Estimated by a model fitted to DFT

Formula & Space group & Case & Functional & Result \\
\hline
alpha-Al2O3 & R-3c & Fe at a site normally held by Al as a nearest neighbour of Ga on the Al sublattice & surrogate HSE06 & binding energy of the complex formed via Fe_Al(-2) + Ga_Al(0) → Fe_Al–Ga_Al(-2) 0.1 eV \\
ferroelectric orthorhombic HfO2 & - & N atom occupying an O site paired with an extra, interstitial Co atom & estimated HSE06 & fixed-charge binding energy for N_O(-1) + Co_i(+1) → N_O–Co_i(0) 0.58 eV \\
wurtzite AlN & P63mc & As atom occupying a N site next to a Sr atom occupying an Al site & ML-estimated HSE06 & binding energy (positive if they attract) (As_N(+1) + Sr_Al(0) → As_N–Sr_Al(+1)) 1.5 eV \\
sinoite (Si2N2O) & - & vanadium interstitial neighboring B incorporated on the Si sublattice & ML-predicted hybrid DFT (HSE06) & E_b (B_Si^-1 + vanadium_i^0 → (B_Si–vanadium_i)^-1, isolated defects minus complex) 0.51 eV \\